CaMg$_2$Bi$_2$ (P$\bar{3}$m1), Fe atom occupying a Mg lattice site ($\mathrm{Fe_{Mg}}$)
functional: ML-r2SCAN+rVV10 with HSE06 band edges
remark: further charges may be stable
(0/-1) thermodynamic transition level above the valence band edge: 0.67 eV

a-Lu$_{0.62}$La$_{0.38}$O$_{1.327}$N$_{0.115}$
functional: ML-r2SCAN+rVV10
remark: a learned potential made the glass
E: 96 GPa

Na (110)/BaWO$_4$ (101) interface
functional: ML-r2SCAN+rVV10 with HSE06 band edges
electron injection barrier: 1.02 eV

PtTa(PO$_4$)$_2$ (C2/m)
functional: ML-r²SCAN
electronic dielectric constant: 3.57

Fm-3m Rh(110) on Fm-3m Cs2O(111)
functional: ML-r2SCAN+rVV10
remark: this method failed a lab check
work of separation W$_{sep}$: 0.80 J/m^2

interface of Ge$_{0.9375}$Al$_{0.0625}$ with In$_{0.5}$Ga$_{0.5}$P, (001) orientation, at the in-plane lattice constant of In$_{0.5}$Ga$_{0.5}$P
functional: ML-HSE06 with spin–orbit coupling
remark: this method failed a lab check
CBM of In$_{0.5}$Ga$_{0.5}$P relative to Ge$_{0.9375}$Al$_{0.0625}$: 0.14 eV

Rb$_2$ZrAs$_2$ (P$\bar{4}$m2)
functional: ML-r2SCAN+rVV10
bulk elastic modulus: 24.9 GPa

Fe$_5$Sc$_6$Ru (Cmmm)
functional: ML-r²SCAN
estimated bandgap energy: 0.00 eV